Estimates, from a fitted model

# ML-estimated Debye temperature Θ_D [K]; ML-estimated formation enthalpy [eV/atom]
As5Cu6Sr2, 251 -0.44
HoIrSn, 244 -0.89
TaSi$_{1.88}$Ge$_{0.12}$, 541 -0.46
Ti$_{0.9}$Zr$_{0.1}$, 356 -0.05
YIr6Ga6, 302 -0.57
nickel dihydride, 589 0.01
Cd$_{0.8}$Au$_{1.2}$, 163 -0.17
Al0.09In0.91P, 311 -0.38